Machine-learning estimates for known or invented materials:

Compound  Symmetry  Theory  Estimated E_gap [eV]
Os5Ir2P7  R-3m  ML-r2SCAN  0.00
tetragonal BCsGe2O6  #142  ML-r2SCAN  4.21
hexagonal Ge2MnY6  #189  ML-r2SCAN  0.00
La2Rh3Zn  R-3m  ML-r2SCAN  0.00
Sc3TiO6  Pm  ML-r2SCAN+U  1.39
cubic rubidium tantalate  -  ML-r2SCAN+rVV10  2.54
tetragonal Co4MgSc4  #139  ML-r2SCAN  0.00
rhombohedral Mg13Mn14O42  #166  ML-r2SCAN+U  0.93